Machine-learning estimates, not calculations

crystal, space group, case, method, remark, result
wurtzite AlN, "P6_3mc, hexagonal", beryllium-beryllium pair (Be_Al–Be_i), ML-predicted HSE06, shallow levels aren't counted, transition level below conduction band (+1/-1) 0.89 eV
4H-SiC, P63mc, P on C's site next to S on Si's site, estimated HSE06, shallow levels aren't counted, transition level above valence band (+2/+1) 1.28 eV
rhombohedral LaAlO3, -, "interstitial hydrogen diffusion, charge state +1", surrogate HSE06, -, migration barrier 0.5 eV
alpha-Al2O3, R-3c, C on O's site next to In on Al's site, surrogate HSE06, -, binding energy (positive if they attract) (C_O(-1) + In_Al(0) → C_O–In_Al(-1)) 0.5 eV
wurtzite ZnO, "P6_3mc, hexagonal", lanthanum-tantalum pair (La_Zn–Ta_Zn), surrogate HSE06, -, binding energy (positive if they attract) (La_Zn(+1) + Ta_Zn(+3) → La_Zn–Ta_Zn(+4)) -1.16 eV
monoclinic HfO2, "P2_1/c, monoclinic", lithium-silicon pair (Li_Hf–Si_Hf), ML-HSE06, shallow levels aren't counted, transition level above valence band (+1/0) 0.75 eV
cubic GaAs, -, titanium-chlorine pair (Ti_Ga–Cl_i), ML-HSE06, -, binding energy (positive if they attract) (between neutral defects) 0.83 eV
wurtzite GaN, P63mc, Cl on N's site next to Ta on Ga's site, estimated HSE06, shallow levels aren't counted, transition level below conduction band (+2/+1) 0.24 eV
α-quartz GeO2, "P3_121, trigonal", gallium-sulfur pair (Ga_Ge–S_O), ML-HSE06, shallow levels aren't counted, transition level above valence band (+3/+1) 1.31 eV
LiTaO3, R3c, "Hf migration by the interstitial mechanism, rhombohedral, charge +4", ML-r²SCAN, -, migration barrier 3.6 eV
HfSiO4, I41/amd, "Mo migration by the interstitial mechanism, zircon-type, charge 0", ML-estimated r²SCAN, -, migration barrier 0.96 eV
β-Ga2O3, C2/m, In on Ga's site next to interstitial Co, estimated HSE06, -, binding energy (positive if they attract) (In_Ga(0) + Co_i(+1) → In_Ga–Co_i(+1)) -0.01 eV